Machine-learning estimates, not calculations

## tetragonal Co₂B(211) deposited on hexagonal ZrB₂(11-20)
estimated r²SCAN+rVV10 results
work of separation: 4.14 J m⁻²

## pyrochlore Ca₂Ta₂O₇(110) deposited on rhombohedral SrNiF₆(10-10)
estimated r²SCAN+rVV10 results
work of separation: 0.61 J m⁻²

## rhombohedral Sb(0001) deposited on rhombohedral RbSmO₂(0001)
estimated r²SCAN+rVV10 results
remark: this method failed a lab check: work of separation
work of separation: 0.27 J m⁻²

## P63/mmc Os(10-10) on Fm-3m ScAs(100)
estimated r²SCAN+rVV10 results
work of separation: 2.99 J m⁻²

## orthorhombic NiSi(111) deposited on cubic LaMg₂(100)
estimated r²SCAN+rVV10 results
work of separation: 2.75 J m⁻²

## cubic Nb₃Al₂C(100) deposited on cubic Tl₂PtCl₆(100)
estimated r²SCAN+rVV10 results
remark: this method failed a lab check: work of separation
work of separation: 1.44 J m⁻²

## orthorhombic Cu₃Ge(001) deposited on D022 NbGa₃(001)
estimated r²SCAN+rVV10 results
work of separation: 2.67 J m⁻²

## L21 Co₂FeSi(110) deposited on hexagonal K₃As(10-10)
estimated r²SCAN+rVV10 results
remark: this method failed a lab check: work of separation
work of separation: 1.1 J m⁻²

## monoclinic NbSb₂(001) deposited on SiC(111)A (F-43m)
estimated r²SCAN+rVV10 results
remark: this method failed a lab check: work of separation
work of separation: 3.51 J m⁻²

## rhombohedral Sb₂Te₂Se(0001) deposited on rhombohedral Y₆WO₁₂(10-11)
estimated r²SCAN+rVV10 results
work of separation: 0.38 J m⁻²

## Cu(001) bonded to TaN-terminated ε-TaN-type TaN(0001)
estimated r²SCAN+rVV10 results
remark: this method has passed no lab check, and failed one on pairs that react
work of separation: 2.31 J m⁻²

## Pm-3m NbRh3(100) on Pnma LaAsTe(001)
estimated r²SCAN+rVV10 results
remark: this method failed a lab check: work of separation
work of separation: 2.16 J m⁻²

## Zr(0001) bonded to Ta₂O₅(110)
estimated r²SCAN+rVV10 results
remark: this method failed a lab check: a work of adhesion's change between two substrates
work of separation: 2.53 J m⁻²

## Im-3m Cs(100) on Fm-3m MgSe(100)
estimated r²SCAN+rVV10 results
remark: this method failed a lab check: work of separation
work of separation: 0.49 J m⁻²

## hexagonal Cd(0001) deposited on rhombohedral Th₃N₄(0001)
estimated r²SCAN+rVV10 results
remark: this method failed a lab check: work of separation
work of separation: 0.74 J m⁻²

## face-centered cubic Ag(110) deposited on tetragonal Sr₂TiO₄(110)
estimated r²SCAN+rVV10 results
remark: this method failed a lab check: work of separation
work of separation: 0.71 J m⁻²

## Fd-3m LaNi2(110) on P2/c Lu2WO6(001)
estimated r²SCAN+rVV10 results
remark: this method failed a lab check: work of separation
work of separation: 2.36 J m⁻²

## trigonal Ta₂C(0001) deposited on cubic GaP(110)
estimated r²SCAN+rVV10 results
remark: this method failed a lab check: work of separation
work of separation: 3.28 J m⁻²

## Ce(001) on VB(101) (CrB structure)
estimated r²SCAN+rVV10 results
remark: this method has passed no lab check, and failed one on pairs that react
work of separation: 3.46 J m⁻²

## orthorhombic Ir₃Si₄(100) deposited on monoclinic Pt₆Si₅(001)
estimated r²SCAN+rVV10 results
work of separation: 3.09 J m⁻²

## hexagonal Hf₅Si₃(0001) deposited on cubic GaAs(111)A
estimated r²SCAN+rVV10 results
remark: this method failed a lab check: work of separation
work of separation: 2.98 J m⁻²

## tetragonal Nb₃B₂(100) deposited on hexagonal TiSe(10-10)
estimated r²SCAN+rVV10 results
work of separation: 2.25 J m⁻²

## orthorhombic Cr₃C₂(001) deposited on TiSi₂(001) (Cmcm)
estimated r²SCAN+rVV10 results
work of separation: 4.05 J m⁻²

## rhombohedral RbYS₂(0001) deposited on orthorhombic La₃TaO₇(110)
estimated r²SCAN+rVV10 results
work of separation: 0.2 J m⁻²

## L12 VIr₃(110) deposited on perovskite NdRhO₃(100)
estimated r²SCAN+rVV10 results
remark: this method failed a lab check: work of separation
work of separation: 3.71 J m⁻²

## Pb(001) bonded to NiSi₂(110)
estimated r²SCAN+rVV10 results
remark: this method has passed no lab check, and failed one on pairs that react
work of separation: 1.12 J m⁻²

## Fm-3m Pd(110) on Fm-3m Na2S(111)
estimated r²SCAN+rVV10 results
remark: this method failed a lab check: work of separation
work of separation: 1.32 J m⁻²

## face-centered cubic Ag(111) deposited on orthorhombic NiGe(001)
estimated r²SCAN+rVV10 results
work of separation: 1.92 J m⁻²

## hexagonal SrIn₂P₂(0001) deposited on rhombohedral Bi₂Se₃(0001)
estimated r²SCAN+rVV10 results
work of separation: 0.89 J m⁻²

## P4132 Nb3Al2C(110) on Fd-3m Bi2Ru2O7(110)
estimated r²SCAN+rVV10 results
work of separation: 3.75 J m⁻²

## F-43m GaSb(110) on I4/mcm Ba3SiO5(112)
estimated r²SCAN+rVV10 results
work of separation: 0.37 J m⁻²

## cubic CsPbCl₃(100) deposited on spinel Co₃O₄(100)
estimated r²SCAN+rVV10 results
work of separation: 1.15 J m⁻²